Estimates, from a fitted model

Columns: ML-estimated elastic constant C44 [GPa]; ML-estimated energy of formation [eV/atom]
NdMo$_{4}$Al$_{8}$, 86, -0.35
OAl, 75, -2.82
Fe$_{3}$MoPt, 115, -0.11
Ga$_{2}$Si$_{3}$Ni$_{3}$O$_{12}$, 94, -2.37
V$_{0.38}$Al$_{0.62}$, 102, -0.25
Mo$_{5}$GeB$_{2}$ [I4/mcm, #140], 162, -0.36
Mo$_{3}$Sb$_{6.2}$Te$_{0.8}$, 70, -0.15
BaCr$_{2}$Na$_{2}$O$_{8}$ [R$\bar{3}$m, #166], 21.5, -2.24